TiNi<sub>2</sub>Ga deposited on Si(100), with segregated Pd was studied in ML-r2SCAN with HSE06 band edges (remark: this method failed a lab check), where its n-type barrier height equals 0.48 eV.
WSi2 on Ge(001) was studied in ML-r2SCAN with HSE06 band edges (remark: this method failed a lab check), where its n-type barrier height equals 0.63 eV.